Rough figures, taken from calculations and perturbed at random.

Estimated dopant energy at the interface relative to that in bulk Al₀.₂₅Ga₀.₇₅N for B substituting for Al or Ga at the Al₀.₂₅Ga₀.₇₅N/GaN(0001) interface (2D concentration of 2.85×10¹⁴ atoms per cm²) (approximate HSE06): about 0.06 eV.
For the Bi-on-N substitutional defect at the interface of Al₀.₂₅Ga₀.₇₅N on (0001)-oriented GaN (2D concentration of 2.85×10¹⁴ atoms per cm²), the dopant energy at the interface relative to that in bulk GaN at the approximate r2SCAN level of theory is -0.03 eV.
The Ec − ε(0/-1) for Ca on In's site in bixbyite In2O3 (Ia-3), according to approximate HSE06, is 2.13 eV.
Question: For GeSe(100) (Pnma)/MgO(100) (Fm3̄m), what is the VBM of GeSe relative to MgO in approximate r2SCAN+rVV10 with HSE06 band edges? Answer: about 1.4 eV.
Here the ε(0/-1) − Ev for Fᵢ in monoclinic ZrO₂ (P2₁/c) (remark: the host may rearrange around F_i(0); F_i can rearrange into a lower defect) is given by approximate HSE06 as 1.31 eV.
The approximate r2SCAN shift of the VBO and CBO (In₀.₅Ga₀.₅As − InP) for N substituting for As or P at the In₀.₅Ga₀.₅As/InP(001) interface (2D concentration of 1.43×10¹⁴ atoms per cm²) is -0.01 eV.
The predicted dopant energy at the interface relative to that in bulk Si₀.₅Ge₀.₅ for Bi_Ge or Bi_Si at the Si₀.₅Ge₀.₅/Ge(001) heterointerface (2D concentration of 1.55×10¹⁴ atoms per cm²) (remark: the alloy is an ordered stand-in), using approximate HSE06, is 0.06 eV.
